Estimates, from a fitted model

Columns: ML-estimated Debye temperature [K]; ML-estimated thermal conductivity κ [W/(m K)]
Nb₄CoAs = 379 9.4
YP₆ = 411 4.89
CoMnMoGd = 268 9.8
EuNiAsO = 245 4.16
NbCu₄ = 328 29.5
La₃Ga₄Ge₄ = 316 12.7
HfZrNbAlCo = 321 11.2
Er₃Cd₁₁ = 204 33.9
Sr₂CuW₀.₄₆Te₀.₅₄O₆ = 396 2.15
LiAgIn2SiS6 [Cc] = 248 0.93
Mn3S6Si2 = 287 2.93
Nb3Ir7 = 403 44.5
CaGe₂(AlO₄)₂ = 456 2.95
Be2Mo0.01Os1.99O7 = 566 11.9
CaPdBi = 197 16.9
ErSnPt = 252 18.2
CeRhBi₄ = 158 5.1
SmMg₂₀Cu₂ = 359 29.6
ErSi₂Ni₃ = 418 18.0
Co₁.₁Ni₀.₉VSn [F4̄3m] = 290 6.2
Sc₉Ti₁₀Nb₂Al₃C₂₄ = 777 17.3
NaFeP = 377 8.0
NdAuCu₄ = 260 24.2
Tm₂SnC = 280 18.1